Surrogate-model predictions for possibly hypothetical materials.

Task: estimate the ML-r2SCAN with HSE06 band edges result for CuS on ZnO(000-1) (remark: this method failed a lab check).
Answer: electron barrier 1.3 eV

Task: estimate the ML-DFT (r2SCAN) result for RuNb2Ta (F-43m).
Answer: resistivity at 300 K 10 μΩ cm

Task: estimate the ML-DFT (r2SCAN) result for TiIr on InAlP2(001).
Answer: interface energy 0.5 J/m²

Task: estimate the ML-DFT (r2SCAN) result for Li3GaAs2 (Ibam).
Answer: mean electron effective mass 0.4 electron masses

Task: estimate the ML-DFT (r2SCAN) result for In4Ni2Ir (C2).
Answer: plasma frequency 3.7 eV

Task: estimate the ML-DFT (r2SCAN) result for Al2Pt5Y (I4/mmm).
Answer: resistivity at 300 K 10 μΩ cm

Task: estimate the ML-r2SCAN+rVV10 result for a-GeAsSbSe (atomic ratio Ge:As:Sb:Se = 6:22:7:65) (remark: a learned potential made the glass).
Answer: Young's modulus 15 GPa

Q: What does ML-r2SCAN with HSE06 band edges give for the MgCu2/3C-SiC(100) contact (remark: this method failed a lab check)?
A: The electron barrier is 0.5 eV.

Q: What does ML-r2SCAN+rVV10 with HSE06 band edges give for the Zn(0001)–anatase-structured TiO2(001) interface?
A: The electron barrier is 0.1 eV.

Task: estimate the ML-hybrid DFT (HSE06) result for K2CuAsZn4 (I-4).
Answer: estimated band gap 0.1 eV

Task: estimate the ML-r2SCAN+rVV10 result for the body-centered tetragonal Pa(101)/cubic CsBr(110) interface (remark: this method failed a lab check).
Answer: work of separation 0.4 J/m²

Q: What does ML-r2SCAN+rVV10 give for RbSb4Pb3 (P4/mmm)?
A: The formation energy is -0.1 eV per atom.